Estimated by a model fitted to DFT

We ran ML-estimated r2SCAN+rVV10 on a Cmcm Pd3S(001)/I4/mmm Rb2CaH4(001) stack (remark: this method failed a lab check: work of separation) and found that its interface separation energy is 1.4 J/m2.

We ran ML-estimated r2SCAN+rVV10 on Pm-3m Ti3InN(111) on P-31c Ti6O(0001) and found that its interface separation energy is 4.8 J/m2.